Surrogate-model predictions

- monoclinic HfO2 [P21/c], Cu at an interstitial site and the V_O defect side by side: ML-estimated HSE06 (remark: shallow levels aren't counted) location of ε(+4/+3) above the valence band edge 1.53 eV
- 4H-SiC [P63mc], S substituting for Si adjacent to a single Cu interstitial: ML-predicted HSE06 (remark: shallow levels aren't counted) position of the +1/0 level above the VBM 2.51 eV